Calculated results with some random noise added

Task: estimate the approximate HSE06 result for Si hopping via vacancies in CdTe (space group F-43m) (zinc-blende, on Cd's site, paired with a vacancy of Cd, charge 0).
Answer: migration barrier (in all three dimensions) 1.8 eV

Q: What does approximate r2SCAN give for mobile interstitial W carrying total charge +6 in TiO2 (space group P42/mnm) (rutile)?
A: The migration barrier (within the (0 0 1) plane) is 1.31 eV.

Task: estimate the approximate HSE06 result for Au on interstitial sites with charge +1 in BN (hexagonal).
Answer: migration barrier (within the (0 0 1) plane) 0.1 eV

Q: What does approximate HSE06 give for Al on the Si site paired with a Si vacancy in the 0 charge state in Si (space group Fd-3m) (diamond-cubic, unpaired electrons: 1)?
A: The migration barrier (in all three dimensions) is 1.53 eV.

Q: What does approximate r2SCAN give for Fe migration by the interstitial mechanism in SiC (space group P63mc) (4H, charge +2) (remark: At the highest saddle the closed shell isn't the lowest electronic state; If the spin changes on the way, to 4 unpaired electrons, the barrier in r2SCAN could be as low as 2.48 eV; If the spin changes on the way, to 4 unpaired electrons, the barrier in HSE06 could be as low as 2.27 eV; If the spin changes on the way, to 2 unpaired electrons, the barrier in r2SCAN in the smaller cell could be as low as 2.63 eV)?
A: The long-range migration barrier (within the (0 0 1) plane) is 3.96 eV.

Task: estimate the approximate r2SCAN result for interstitial Al atoms in the +1 charge state in ZnSe (space group F-43m) (zinc-blende).
Answer: activation energy for migration (in all three dimensions) 1.11 eV

Task: estimate the approximate HSE06 result for S_O bound to a nearest-neighbour O vacancy [+2] in LiTaO3 (rhombohedral) (remark: The lowest form's or the saddle's largest moves, in the smaller cell and then in HSE06, add up to over 0.8 Å, so HSE06's value is less sure).
Answer: migration energy (within the (0 0 1) plane) 1.97 eV

Q: What does approximate r2SCAN give for interstitially diffusing Ru with charge +3 in ZnO (space group P63mc) (wurtzite, unpaired electrons: 1) (remark: The search reached its limit of time before it had tried every likely hop, so a lower path is likelier than usual)?
A: The energy barrier for diffusion (excluding formation) (in all three dimensions) is 1.06 eV.

Task: estimate the approximate r2SCAN result for Pt(i) with charge 0 in Sc2O3 (space group Ia-3) (bixbyite).
Answer: kinetic barrier to long-range diffusion (in all three dimensions) 0.75 eV

Q: What does approximate r2SCAN give for vacancy-mediated Zn_Mg (V_Mg partner) in the -2 charge state in MgO (rock-salt) (remark: 1 of the search's elastic bands or relaxations gave no result, which could hide a lower path)?
A: The activation energy for migration (in all three dimensions) is 1.94 eV.

Task: estimate the approximate r2SCAN result for Co_i(0) in WSe2 (space group P63/mmc) (bulk 2H, unpaired electrons: 1) (remark: At the lowest form or the saddle a carrier is only weakly bound, and spreads over much of the supercell).
Answer: migration barrier (within the (0 0 1) plane) 0.97 eV

Q: What does approximate r2SCAN give for migration of interstitial Ru in GeO2 (space group P42/mnm) (rutile, charge +2)?
A: The migration barrier (along [1 0 0]) is 2.19 eV.

Q: What does approximate HSE06 give for the Cu interstitial in the +2 charge state in rutile SnO2 (unpaired electrons: 1)?
A: The migration barrier (along [0 0 1]) is 0.76 eV.

Q: What does approximate r2SCAN give for La_Hf–V_Hf pair, q = -5 in HfO2 (polar orthorhombic) (remark: The r2SCAN search in 96 sites also met a path whose top is at only about 2.7 eV)?
A: The long-range migration barrier (within the (0 1 0) plane) is 2.93 eV.

Task: estimate the approximate r2SCAN result for sulfur migration by the vacancy mechanism in La2O3 (space group P-3m1) (hexagonal, on O's site, paired with a vacancy of O, charge +2).
Answer: activation energy for migration (within the (0 0 1) plane) 1.42 eV

Q: What does approximate r2SCAN give for He_int with charge 0 in Y2O3 (bixbyite)?
A: The migration barrier (in all three dimensions) is 0.66 eV.

Q: What does approximate HSE06 give for migration of interstitial Cl in BeO (space group P63mc) (wurtzite, charge +1)?
A: The migration barrier (within the (0 0 1) plane) is 1.51 eV.

Q: What does approximate HSE06 give for interstitially diffusing Ni [+2] in Al2O3 (θ-phase, unpaired electrons: 2)?
A: The migration barrier (along [0 1 0]) is 0.42 eV.

Task: estimate the approximate r2SCAN result for vacancy-mediated Re_Au (V_Au partner) in Au (fcc).
Answer: activation energy for migration (in all three dimensions) 0.58 eV

Q: What does approximate r2SCAN give for Ga on the In site paired with a In vacancy [-3] in In2O3 (space group Ia-3) (bixbyite)?
A: The energy barrier for diffusion (excluding formation) (in all three dimensions) is 2.07 eV.

Q: What does approximate r2SCAN give for In interstitial, q = +3 in ZrO2 (space group P21/c) (monoclinic)?
A: The diffusion barrier (within the (-1 0 2) plane) is 1.83 eV.

Q: What does approximate r2SCAN give for Re migration by the vacancy mechanism in Al (space group Fm-3m) (fcc, on Al's site, paired with a vacancy of Al) (remark: The lowest form has the vacancy as far from the guest as the definition allows, so they may repel, and be kept together only by the definition)?
A: The migration barrier (in all three dimensions) is 2.35 eV.

Q: What does approximate r2SCAN give for Br in interstitial configuration [+1] in Y3Al5O12 (space group Ia-3d) (garnet)?
A: The migration barrier (in all three dimensions) is 0.95 eV.